Note: every value here is a machine-learned estimate of the named method's result; none was calculated or measured. Some random noise has been added.

Turning to Ni2Si(210) covered first with O at 1 monolayer coverage and then with In(101) (remark: this method has passed no lab check, and failed one on pairs that react), the ML-predicted r2SCAN+rVV10 film-substrate work of separation (including relaxation, with the impurity remaining on the surface where it is more stable) amounts to 1.59 J/m².
Here the trapping energy (energy released when the neutral cluster binds one more neutral interstitial) for the vacancy-centred Se3V cluster in diamond-cubic Ge (Fd-3m) after capturing an interstitial Hf atom is given by ML-predicted DFT-HSE06 as 2.37 eV.
Method: ML-predicted DFT-r2SCAN; property: relaxed work of separation; structure: Rh(001) deposited over N at a coverage of 0.67 ML on PtCoO2(01-12) (remark: not checked against measurements); value: 1.56 J/m².
Modelling interstitial Zn next to a substitutional Br impurity at the O site (Zn_i–Br_O) in A-La2O3 with ML-predicted DFT-HSE06, one finds that the complex binding energy (neutral pair from neutral constituents, isolated defects minus complex) is 0.0 eV.
Within the ML-predicted DFT-r2SCAN approximation, the interfacial work of separation (both surfaces relaxed, impurity retained by the one that binds it more strongly) for the RuAl(110)/NbB(111) junction incorporating O at 6.5 atoms per nm² (remark: not checked against measurements) takes the value 2.3 J/m².
For the segregation energy (negative when the best interface site is more stable than a site inside the semiconductor) for As on the Si sublattice at the boundary between Si(100) and a film of YRh (relaxed from COD 2310893) (remark: an idealized interface), the ML-predicted DFT-r2SCAN value is -0.8 eV.
Method: ML-predicted DFT-HSE06; property: complex binding energy for neutral defects (isolated defects minus complex); structure: a pair made of tin on the hafnium site and lithium on the hafnium site (Sn_Hf–Li_Hf) in ferroelectric orthorhombic hafnium dioxide; value: 0.6 eV.
The ML-predicted r2SCAN+rVV10 result for the relaxed film-substrate work of separation of Pd(001) in contact with baddeleyite-structured HfO2(-111) across an interface containing 2.3 atoms of N per square nanometre (remark: this method failed a lab check: a work of adhesion's change between two substrates) is 1.03 J/m².
With ML-predicted DFT-HSE06, the binding energy E_b (positive if bound) for neutral pair from neutral constituents for a pair made of Co at the Al position and Ta in an interstitial position in rhombohedral lanthanum aluminate is 6.54 eV.
